Machine-learning estimates, not calculations

| Formula | Theory | Remark | Work of separation [J/m²] |
|---|---|---|---|
| RbYS2 (11-20) [R-3m] covered by TmOI (001) [P4/nmm] | ML-estimated r2SCAN+rVV10 | - | 0.27 |
| V (110) [Im-3m] covered by TiAl3 (101) [I4/mmm] | ML-estimated r2SCAN+rVV10 | - | 3.83 |
| Nb (111) [Im-3m] covered by HfTe5 (010) [Cmcm] | ML-estimated r2SCAN+rVV10 | - | 2.11 |
| P21/m Ir4Si5(001) on I4/mmm Bi2O2Se(101) | ML-estimated r2SCAN+rVV10 | this method failed a lab check: work of separation | 1.17 |
| BaPd (010) [Cmcm] covered by Ti3AlC (100) [Pm-3m] | ML-estimated r2SCAN+rVV10 | - | 1.19 |
| CuNbO3 (110) [C2/m] covered by CuGaS2 (110) [I-42d] | ML-estimated r2SCAN+rVV10 | - | 0.72 |
| Co2MnGe (100) [Fm-3m] covered by TbAs (100) [Fm-3m] | ML-estimated r2SCAN+rVV10 | - | 3.05 |
| Ru7B3 (0001) [P63mc] covered by W (111) [Im-3m] | ML-estimated r2SCAN+rVV10 | - | 5.43 |
| ZnCr2O4 (100) [Fd-3m] covered by KDyS2 (10-14) [R-3m] | ML-estimated r2SCAN+rVV10 | - | 1.4 |
| ThSe (100) [Fm-3m] covered by SrNbO3 (010) [Pnma] | ML-estimated r2SCAN+rVV10 | - | 2.33 |
| La2O2S (0001) [P-3m1] covered by YSi2 (10-10) [P6/mmm] | ML-estimated r2SCAN+rVV10 | this method failed a lab check: work of separation | 0.83 |
| Al (100) [Fm-3m] covered by Co (110) [Fm-3m] | ML-estimated r2SCAN+rVV10 | - | 4.15 |
| CuScO2 (11-22) [P63/mmc] covered by Cu (100) [Fm-3m] | ML-estimated r2SCAN+rVV10 | this method failed a lab check: work of separation | 1.74 |
| Ta3N5 (110) [Cmcm] covered by BiTaO4 (010) [Pnna] | ML-estimated r2SCAN+rVV10 | - | 1.02 |
| ScS (100) [Fm-3m] covered by LaNi2 (100) [Fd-3m] | ML-estimated r2SCAN+rVV10 | - | 1.77 |
| LiTl (110) [Pm-3m] covered by Mo2C (010) [Pbcn] | ML-estimated r2SCAN+rVV10 | - | 2.38 |
| Nb3Sn (100) [Pm-3n] covered by Hf5Te4 (110) [I4/m] | ML-estimated r2SCAN+rVV10 | - | 1.86 |
| CaHI (001) [P4/nmm] covered by ScS (100) [Fm-3m] | ML-estimated r2SCAN+rVV10 | this method failed a lab check: work of separation | 0.23 |
| Si3N4 (10-10) [P31c] covered by RuB2 (110) [Pmmn] | ML-estimated r2SCAN+rVV10 | this method failed a lab check: work of separation | 2.46 |
| interface between Au (001) and baryte-structured BaSO4 (100) | ML-estimated r2SCAN+rVV10 | this method failed a lab check: a work of adhesion's change between two substrates | 0.43 |
| BaTiO3 (100) [P4mm] covered by ThOS (001) [P4/nmm] | ML-estimated r2SCAN+rVV10 | - | 0.98 |
| Te (10-10) [P3121] covered by ZrO2 (110) [Fm-3m] | ML-estimated r2SCAN+rVV10 | - | 0.52 |
| LuN (100) [Fm-3m] covered by Cu2WS4 (001) [I-42m] | ML-estimated r2SCAN+rVV10 | - | 0.6 |
| P2O5 (100) [Pnma] covered by TiAl (101) [P4/mmm] | ML-estimated r2SCAN+rVV10 | this method failed a lab check: work of separation | 0.75 |